Neural-network predictions for known or invented materials (not simulated directly).

Crystal & Symmetry & Case & Theory & Remark & Result \\
\hline
Nb in Pt at 700 K & - & - & ML-r2SCAN & - & free energy of grain boundary segregation -0.06 eV \\
RhAsSe & Pnma, No. 62 & - & ML-HSE06 & - & predicted electronic band gap 1.09 eV \\
ZnMnCr4O8 & F-43m, No. 216 & 300 K & ML-r2SCAN+U & - & isotopically pure lattice thermal conductivity 38 W/m-K \\
Ti3TaAl2C2 & P3m1, No. 156 & - & ML-r2SCAN & - & room-temperature resistivity 16.5 μΩ cm \\
In(101)/Zr-ended SrZrO3(010) (orthorhombic perovskite structure) interface & - & - & ML-r2SCAN+rVV10 with HSE06 band edges & - & n-type barrier height 1.58 eV \\
SrF2 & P42/mnm, No. 136 & Sr_i center & ML-DD-RSH-CAM & further charges may be stable & transition level ε(0/+) measured from the VBM 8.97 eV \\
Co(OH)P2·5H2O & P-1 & - & ML-r2SCAN+rVV10 & - & shear modulus of elasticity 8.6 GPa \\
a-Ti-Mg-Zr-O (cation ratio Ti:Mg:Zr = 52:33:15) & - & - & ML-r2SCAN with HSE06's shift & a learned potential made the glass; this method failed a lab check & predicted Tauc gap 4.29 eV \\